Machine-learning estimates, not calculations

baddeleyite-type HfO2, complex of silicon in place of one oxygen atom and a F_i interstitial by surrogate HSE06 -> pair binding energy (Si_O(+6) + F_i(-1) → Si_O–F_i(+5)) 2.36 eV